Mg₄Ga₃Bi intermetallic (Pmma, orthorhombic) | ML-r2SCAN | optical reflectivity R at 450 nm 73.9 %
potassium tantalum niobium oxide K₂TaNb₃O₁₁ (P1, triclinic) | ML-r2SCAN + spin-orbit coupling | spin-splitting coefficient α_CB 0.1041 eV Å
zirconium carbide Zr₅C₄ (P1̄, triclinic) | ML-r2SCAN | ratio of bulk modulus to shear modulus 1.41
C₁₂H₁₈Cd₃N₁₂O₂S₄ (P1̄, triclinic) | ML-r2SCAN+rVV10 shifted to the HSE06 gap | predicted absorption onset relative to the band gap 0.106 eV
palladium gold germanide Pd₇AuGe₂ (I4/mmm, tetragonal) | ML-r2SCAN | ħω_p (intraband, unscreened) 4.83 eV
Zn₈KCsAs₄P₂ (R3̄m, rhombohedral) | ML-r2SCAN and r2SCAN+rVV10 | birefringence Δn 0.503
palladium lithium oxide PdLiO (R3̄m, rhombohedral) | ML-r2SCAN | C12 83 GPa
Ba₁₂H₄BrN₆Cl (P3̄m1, trigonal) | ML-r2SCAN+rVV10 | density-of-states mass of conduction electrons 1.72 mₑ
Pd6Ni2Ga (P42/mnm) | ML-r2SCAN | imaginary part of the interband dielectric function at 3 eV 10.3
DyLaO₂Cl₂ (Pmma, orthorhombic) | ML-r2SCAN+rVV10 shifted to the HSE06 gap | long-wavelength Δn 0.048
La₂FeGa₁₂ intermetallic (P4/nbm, tetragonal) | ML-r2SCAN | cohesive energy of the solid 3.51 eV/atom
Cmc21 Si2N2O(100) on I4mm Pb2ZrTiO6(100) [perovskite (110)] | ML-r2SCAN+rVV10 with HSE06 band edges | conduction band discontinuity ΔE_c (positive if higher in Si₂N₂O) 2.66 eV